Surrogate-model predictions

a film of D0a Cu3Al(001) on orthorhombic TcP3(100) was studied in ML-r2SCAN+rVV10 (remark: this method failed a lab check: work of separation), where its work of separation equals 2.19 J m⁻².

Ir(111) on Ta-ended Ta2AlC(0001) (211 MAX structure) was studied in ML-r2SCAN+rVV10 (remark: this method has passed no lab check, and failed one on pairs that react), where its work of separation equals 6.31 J m⁻².

a film of hexagonal close-packed Lu(0001) on rhombohedral TlSbTe2(0001) was studied in ML-r2SCAN+rVV10 (remark: this method failed a lab check: work of separation), where its work of separation equals 1.74 J m⁻².

Within ML-r2SCAN+rVV10, a film of tetragonal Zr2Si(001) on cubic YNiBi(100) (remark: this method failed a lab check: work of separation) is found to have a work of separation of 2.68 J m⁻².

a film of B3 AlSb(111)A on tetragonal BaO2(110) was studied in ML-r2SCAN+rVV10, where its work of separation equals 0.88 J m⁻².

a film of B2 HoHg(110) on rosiaite-type PbSb2O6(11-20) was studied in ML-r2SCAN+rVV10 (remark: this method failed a lab check: work of separation), where its work of separation equals 3.56 J m⁻².

Cmcm TiSi2(001) on Cmc21 Al4CO4(110) was studied in ML-r2SCAN+rVV10 (remark: this method failed a lab check: work of separation), where its work of separation equals 0.78 J m⁻².

Within ML-r2SCAN+rVV10, a film of trigonal BaZnO2(01-12) on orthorhombic Sr3As4(110) is found to have a work of separation of 1.23 J m⁻².

Within ML-r2SCAN+rVV10, Pm-3m PdCu3(111) on Im-3m Cs(111) is found to have a work of separation of 0.95 J m⁻².

a film of cubic LuPd(110) on tetragonal Bi2O2Se(103) was studied in ML-r2SCAN+rVV10 (remark: this method failed a lab check: work of separation), where its work of separation equals 2.19 J m⁻².

Within ML-r2SCAN+rVV10, a film of orthorhombic KAs(010) on cubic BaSnO3(110) is found to have a work of separation of 0.61 J m⁻².

Within ML-r2SCAN+rVV10, a film of tetragonal Ta2Se(001) on ζ-Fe2N-type V2C(110) is found to have a work of separation of 2.23 J m⁻².